Machine-learning estimates for real and hypothetical materials (not simulated directly)

Task: estimate the ML-HSE06+SOC result for AlP/In0.25Al0.75As0.5P0.5 on GaAs0.875Sb0.125(001).
Answer: estimated first layer's gap 1.79 eV

Task: estimate the ML-r2SCAN meta-GGA result for AlCuGe2 (P4/nmm).
Answer: elastic constant (C66) 42.0 GPa

Task: estimate the ML-r2SCAN meta-GGA result for La2Nd2Sb5Pd5O2 (P1).
Answer: colour CIELAB (L*) 71.6

Q: What does ML-r2SCAN+rVV10 give for monoclinic C10 F2 N2 O4 S10 (P21/m, monoclinic)?
A: The density is 2.08 g/cm³.

Q: What does ML-r2SCAN meta-GGA give for Bi2Sn2O7 (Fd-3m)?
A: The highest polar longitudinal frequency is 659 cm-1.

Task: estimate the ML-r2SCAN+SOC result for orthorhombic Ga2 Gd2 O9 Sb2 (Pbam, orthorhombic).
Answer: conduction spin splitting coefficient α 0.0000 eV Å

Q: What does ML-r2SCAN meta-GGA give for monoclinic Li2 Nb3 O12 Ta2 Y1 (P21, monoclinic)?
A: The distance to the next valence band is 0.025 eV.

Q: What does ML-r2SCAN meta-GGA give for trigonal Ag1 Se2 Y1 (P3m1, trigonal)?
A: The birefringence is 0.048.